# Output of a DFT surrogate (not simulated directly)

[ML-r²SCAN] Nb5Ge3C (No. 193): interband part of Im ε(ω) at a photon energy of 1.25 eV = 33.5
[ML-r²SCAN] Co2Rh6C (No. 225): interband part of Im ε(ω) at a photon energy of 1.25 eV = 50.1
[ML-r²SCAN] La2Pt4NiPd3 (No. 115): interband part of Im ε(ω) at a photon energy of 1.25 eV = 34.4
[ML-r²SCAN] Zn2HfNi8 (No. 12): interband part of Im ε(ω) at a photon energy of 1.25 eV = 40.0
[ML-r²SCAN] Ca2YbZrAs4 (No. 10): interband part of Im ε(ω) at a photon energy of 1.25 eV = 12.9
[ML-r²SCAN+rVV10] SnS2As3 (I4/mmm): interband part of Im ε(ω) at a photon energy of 1.25 eV = 27.2
[ML-r²SCAN] Li2Cu5Pt5Au3Se5 (I-4m2): interband part of Im ε(ω) at a photon energy of 1.25 eV = 20.1
[ML-r²SCAN] CaPdAgAu (No. 119): interband part of Im ε(ω) at a photon energy of 1.25 eV = 20.5